Machine-learning estimates, not calculations

surrogate r2SCAN run on SiC, -1 state of As substituting Si and migrating via a Si vacancy, 4H finished: energy barrier for diffusion (excluding formation) = 3.92 eV
ML-HSE06 run on α-quartz SiO2, H_i defect paired with the Nb-on-Si substitution at nearest-neighbour distance (remark: shallow levels aren't counted) finished: position of the 0/-1 level above the VBM = 5.96 eV
ML-HSE06 run on zinc-blende BN, Cr interstitial next to a Cu atom at an interstitial site finished: complex binding energy, Cr_i(0) + Cu_i(-1) → Cr_i–Cu_i(-1) = 1.75 eV
ML-predicted HSE06 run on wurtzite ZnO (space group P63mc), nearest-neighbour pair of a single Zn vacancy and the Ta_Zn substitutional defect finished: charge-neutral pair binding energy = 5.32 eV